formula	symmetry	theory	result
Sm2NpCo6Si3Sn4	Pmm2	ML-r²SCAN	plasma energy ħω_p 2.20 eV
indium tin antimonide In12Sn3Sb	P4/mmm	ML-r²SCAN	plasma energy ħω_p 7.92 eV
CoRhTe4	Pmn21	ML-r²SCAN	plasma energy ħω_p 2.95 eV
intermetallic Ca2Zn6In	P-3m1	ML-r2SCAN, from the Fermi surface	mean plasma frequency 5.32 eV
intermetallic La2YRh2	P4/mbm	ML-r²SCAN	plasma energy ħω_p 2.88 eV
intermetallic ScZrPt2	I4_1/amd	ML-r2SCAN+rVV10	plasma energy ħω_p 4.12 eV
LaZrAs2	R-3m	ML-r²SCAN	plasma energy ħω_p 4.30 eV
Co2La3B2P3	I4/mmm	ML-r²SCAN	plasma energy ħω_p 2.53 eV
intermetallic La3Os4Ir2	P-3m1	ML-r2SCAN+rVV10	plasma energy ħω_p 2.99 eV
Th4Yb4AsPS6	Pm-3m	ML-r²SCAN	plasma energy ħω_p 2.88 eV
intermetallic Na6Rh7Ag16	Fm-3m	ML-r²SCAN	plasma energy ħω_p 3.03 eV
intermetallic SrHfZn4	P6/mmm	ML-r²SCAN	plasma energy ħω_p 3.83 eV